ML-r2SCAN+rVV10 gives amorphous Mo60Si40 oxide (remark: a learned potential made the glass) a density of 3.7 g/cm3.
ML-r2SCAN+rVV10 gives 37.1B2O3-48.5SiO2-14.4P2O5 glass (mol%) (remark: a learned potential made the glass) a density of 2.1 g/cm3.
ML-r2SCAN+rVV10 predicts that Sb47Ge22Se31 glass (remark: a learned potential made the glass) has a density of 5.5 g/cm3.
ML-r2SCAN+rVV10 gives amorphous Te77Ba12Ge11 oxynitride with 32% N (remark: a learned potential made the glass) a density of 5.3 g/cm3.
ML-r2SCAN+rVV10 predicts that 69.1ZnO-21.2In2O3-9.7WO3 glass (mol%) (remark: a learned potential made the glass) has a density of 6.4 g/cm3.
ML-r2SCAN+rVV10 gives 62HfO2-34WO3-4TeO2 glass (mol%) (remark: a learned potential made the glass) a density of 7.5 g/cm3.
ML-r2SCAN+rVV10 gives La0.7Zr0.3O1.139N0.34 glass (remark: a learned potential made the glass) a density of 6.0 g/cm3.
ML-r2SCAN+rVV10 gives 38.9Y2O3-61.1BaO glass (mol%) (remark: a learned potential made the glass) a density of 5.2 g/cm3.
ML-r2SCAN+rVV10 predicts that As11Se45Te44 glass (remark: a learned potential made the glass) has a density of 5.1 g/cm3.
ML-DFT-r2SCAN predicts that amorphous W43N37Ta15C5 (remark: a learned potential made the glass) has a density of 14.7 g/cm3.
ML-r2SCAN+rVV10 gives Si0.5Y0.35In0.15O1.065N0.457 glass (remark: a learned potential made the glass) a density of 4.3 g/cm3.
ML-r2SCAN+rVV10 gives 42Ga2O3·26.1In2O3·31.9SnO2 glass (remark: a learned potential made the glass) a density of 6.1 g/cm3.
ML-r2SCAN+rVV10 gives amorphous N45Ge29Zn26 oxide (remark: a learned potential made the glass) a density of 4.1 g/cm3.
ML-r2SCAN+rVV10 gives amorphous Ge14B7Se79 (remark: a learned potential made the glass) a density of 4.1 g/cm3.
ML-r2SCAN+rVV10 predicts that 39TiO2·27SiO2·23ZrO2·11HfO2 glass (remark: a learned potential made the glass) has a density of 4.4 g/cm3.
ML-r2SCAN+rVV10 predicts that amorphous Sb68Te32 (remark: a learned potential made the glass) has a density of 6.1 g/cm3.
ML-r2SCAN+rVV10 gives 45.2Ga2O3-31.1ZnO-20.7SnO2-3In2O3 glass (mol%) (remark: a learned potential made the glass) a density of 5.6 g/cm3.
ML-r2SCAN+rVV10 gives amorphous Zr68Zn20Al12 oxide (remark: a learned potential made the glass) a density of 5.3 g/cm3.
ML-r2SCAN+rVV10 gives 52.6SiO2-33.1CaO-9.7Al2O3-4.6B2O3 glass (mol%) (remark: a learned potential made the glass) a density of 2.6 g/cm3.
ML-r2SCAN+rVV10 gives amorphous Ge15As12Se73 (remark: a learned potential made the glass) a density of 4.2 g/cm3.
ML-r2SCAN+rVV10 predicts that Ge36As17Se47 glass (remark: a learned potential made the glass) has a density of 4.6 g/cm3.
ML-r2SCAN+rVV10 predicts that 76.5SiO2-9.3Y2O3-14.2ZrO2 glass (mol%) (remark: a learned potential made the glass) has a density of 3.2 g/cm3.
ML-r2SCAN+rVV10 predicts that Si53S34As13 glass (remark: a learned potential made the glass) has a density of 2.6 g/cm3.
ML-r2SCAN+rVV10 gives amorphous Ta41Hf39Al20 oxide (remark: a learned potential made the glass) a density of 7.7 g/cm3.